Estimates, from a fitted model

For each compound: ML-estimated ΔH_f [eV/atom]; ML-estimated atomic volume Ω [Å³]
Th2Pd17 | -0.44 16.19
HgUO4 | -2.34 15.09
Rb2NaPuCl6 (Fm-3m, #225) | -2.34 31.1
PuS2 | -1.86 20.7
ZrO(UO4) | -3.44 14.06
AmScBr3Cl3 | -2.22 29.4
UAg | 0.10 22.0
PuPd4 | -0.55 17.07